Task: estimate the ML-r2SCAN result for Hf3PdSe (hafnium palladium selenide) (#63).
Answer: mean interband ε2 from 800 to 2500 nm 33.2

Task: estimate the ML-r2SCAN result for BaMg4Ag4 intermetallic (#87).
Answer: Young's modulus 39.4 GPa

Task: estimate the ML-r2SCAN result for La2Ir2Cu (Immm).
Answer: resistivity times mean free path along best axis 13.9 ×10⁻¹⁶ Ω m²

Q: What does ML-r2SCAN give for La2Mn2C3 (lanthanum manganese carbide) (#12)?
A: The spin polarisation of current is 10 %.